Estimated by a model fitted to DFT

estimated HSE06 run on polar orthorhombic HfO2, substitutional Zr on the Hf site immediately neighbouring one Lu atom in place of a host Hf atom (remark: shallow levels aren't counted) finished: 0/-1 ionization level above the VBM = 0.56 eV
ML-HSE06 run on wurtzite GaN, Cu_Ga-F_N complex (remark: shallow levels aren't counted) finished: transition level above valence band (+1/0) = 0.72 eV
ML-HSE06 run on beta-Si3N4, Ba substituting for Si directly beside substitutional Si on the N site (remark: shallow levels aren't counted) finished: +1/0 level relative to the VBM = 2.45 eV
estimated HSE06 run on crystalline InGaZnO4, with Ga and Zn ordered in rows, complex of F at an interstitial site and Al at a site normally held by In at nearest-neighbour separation (remark: shallow levels aren't counted) finished: ε(+1/0) above the valence band maximum = 0.6 eV
surrogate HSE06 run on zinc-blende GaAs, substitutional manganese on the gallium sublattice next to a S_As substitution (remark: shallow levels aren't counted) finished: +1/0 level, VBM-referenced = 0.03 eV
surrogate HSE06 run on 2H-WS2 (P63/mmc), Al on the W sublattice directly beside Ta substituting for W (remark: shallow levels aren't counted) finished: ε(-2/-3) − E_V = 1.01 eV
ML-HSE06 run on 2H-MoS2, Ca_Mo substitution paired with substitutional Fe on the Mo sublattice (remark: shallow levels aren't counted) finished: transition level for -1/-2 relative to the VBM = 0.7 eV
estimated HSE06 run on w-AlN, C at a site normally held by N next to As occupying one N site (remark: shallow levels aren't counted) finished: transition level above valence band (0/-1) = 2.32 eV
surrogate HSE06 run on bulk hexagonal BN, Be on the B sublattice in the first coordination shell of Ta at a site normally held by B (remark: shallow levels aren't counted) finished: thermodynamic +1/0 level above the valence band = 3.18 eV
ML-estimated HSE06 run on orthorhombic Si2N2O, substitutional Ga on the Si site immediately neighbouring a single Ca atom replacing Si (remark: shallow levels aren't counted) finished: ε(+1/0) above the valence band maximum = 0.59 eV
estimated HSE06 run on rhombohedral LaAlO3, carbon on the oxygen site next to strontium at a lanthanum site (remark: shallow levels aren't counted) finished: transition level above valence band (-1/-2) = 3.15 eV
estimated HSE06 run on beta-Ga2O3, complex of a S atom occupying an O site and a Cl atom at an interstitial site (remark: shallow levels aren't counted) finished: transition level above valence band (+1/0) = 2.88 eV